Learned estimates of DFT results for materials that may not exist (not calculations):

[ML-DFT-r2SCAN] RbWSbO6 (space group P21): ΔH_f = -2.1 eV per atom